{"formula": "rhombohedral barium francium neptunium fluoride (Ba2FrNpF6)", "sg": "R-3m", "xc": "ML-r2SCAN+U", "E_f [eV/atom]": -3.6}
{"formula": "AlVRh4Ga2", "sg": "P4/mmm", "xc": "ML-r²SCAN", "E_f [eV/atom]": -0.8}
{"formula": "triclinic C5H9FO3Se", "sg": "P-1", "xc": "ML-r2SCAN+rVV10", "E_f [eV/atom]": -0.5}
{"formula": "orthorhombic Y13Al7CoNi6Ge4", "sg": "Cccm", "xc": "ML-r²SCAN", "E_f [eV/atom]": -0.7}
{"formula": "Pd6In2Ge", "sg": "Fm-3m", "xc": "ML-r²SCAN", "E_f [eV/atom]": -0.5}
{"formula": "Os3C8Se12N4", "sg": "Cccm", "xc": "ML-r²SCAN", "E_f [eV/atom]": 0.2}
{"formula": "KLi3Al4Si4O16", "sg": "P63", "xc": "ML-r²SCAN", "E_f [eV/atom]": -3.0}
{"formula": "rhombohedral Sc9Sb16Te12Se3", "sg": "R-3m", "xc": "ML-r2SCAN+rVV10", "E_f [eV/atom]": -0.8}
{"formula": "MnNi4Zn2Sn", "sg": "R-3m", "xc": "ML-r²SCAN", "E_f [eV/atom]": -0.2}
{"formula": "hexagonal Nb-Ga-Co compound NbGaCo", "sg": "P63/mmc", "xc": "ML-r²SCAN", "E_f [eV/atom]": -0.3}
{"formula": "rhombohedral magnesium rhodium arsenide (Mg2Rh3As)", "sg": "R-3m", "xc": "ML-r²SCAN", "E_f [eV/atom]": -0.5}
{"formula": "hexagonal calcium aluminum nitride (Ca3AlN3)", "sg": "P63/m", "xc": "ML-r2SCAN+rVV10", "E_f [eV/atom]": -1.2}
{"formula": "monoclinic MoP3O9", "sg": "Cc", "xc": "ML-r2SCAN+U", "E_f [eV/atom]": -2.3}
{"formula": "monoclinic zinc molybdenum oxide (Zn2MoO5)", "sg": "C2/c", "xc": "ML-r2SCAN+U", "E_f [eV/atom]": -1.8}
{"formula": "tetragonal lithium beryllium molybdenum nitride (Li10Be4MoN8)", "sg": "I-4m2", "xc": "ML-HSEsol", "E_f [eV/atom]": -0.8}
{"formula": "trigonal Ag2GeTl2S6", "sg": "P-31m", "xc": "ML-r²SCAN", "E_f [eV/atom]": -0.2}
{"formula": "trigonal strontium manganese rhodium oxide (Sr3Mn2RhO9)", "sg": "P-3m1", "xc": "ML-r2SCAN+U", "E_f [eV/atom]": -2.3}
{"formula": "orthorhombic zirconium scandium zinc carbide (Zr2ScZnC2)", "sg": "Pnnn", "xc": "ML-PBEsol", "E_f [eV/atom]": -0.6}
{"formula": "hexagonal Ra4Sm4Zn3PtO15", "sg": "P63mc", "xc": "ML-r²SCAN", "E_f [eV/atom]": -2.7}
{"formula": "tetragonal Ho-Pd-In compound Ho2Pd2In", "sg": "P4/mbm", "xc": "ML-r²SCAN", "E_f [eV/atom]": -1.0}
{"formula": "Sr3Fe5BiWO16", "sg": "P-3m1", "xc": "ML-r2SCAN+U", "E_f [eV/atom]": -2.1}
{"formula": "La3Zn3Ta2", "sg": "Cmcm", "xc": "ML-r²SCAN", "E_f [eV/atom]": -0.1}
{"formula": "trigonal barium lead strontium fluoride (BaPbSrF6)", "sg": "P3m1", "xc": "ML-r2SCAN+U", "E_f [eV/atom]": -3.6}
{"formula": "triclinic CdY5Si6Te18", "sg": "P1", "xc": "ML-r2SCAN+rVV10", "E_f [eV/atom]": -0.7}
{"formula": "tetragonal GeV4Se8", "sg": "I-4m2", "xc": "ML-r²SCAN", "E_f [eV/atom]": -0.8}
{"formula": "tetragonal Hf2Sn2Sb2Pt", "sg": "P-4m2", "xc": "ML-r2SCAN+rVV10", "E_f [eV/atom]": -0.5}
{"formula": "monoclinic tantalum vanadium technetium sulfide (TaV17TcS35)", "sg": "Cm", "xc": "ML-r2SCAN+rVV10", "E_f [eV/atom]": -1.1}
{"formula": "rhombohedral cesium calcium nickel fluoride (Cs4CaNi3F12)", "sg": "R-3m", "xc": "ML-r2SCAN+U", "E_f [eV/atom]": -2.9}
{"formula": "cubic cobalt aluminum arsenide (CoAlAs)", "sg": "P213", "xc": "ML-r2SCAN+rVV10", "E_f [eV/atom]": -0.2}
{"formula": "tetragonal potassium zinc antimonide (KZn2Sb2)", "sg": "P4/nmm", "xc": "ML-r2SCAN+rVV10", "E_f [eV/atom]": -0.3}
{"formula": "monoclinic yttrium tin arsenide (YSn2As3)", "sg": "Cc", "xc": "ML-r2SCAN+rVV10", "E_f [eV/atom]": -0.5}
{"formula": "orthorhombic lanthanum aluminum tungsten nitride (La2AlWN5)", "sg": "Imm2", "xc": "ML-r²SCAN", "E_f [eV/atom]": -1.3}